| Crystal | Theory | Remark | Work of adhesion (W_ad) [J/m2] |
|---|---|---|---|
| BL Ba2ThSe4 | ML-r²SCAN+rVV10 | this method failed a lab check | 0.307 |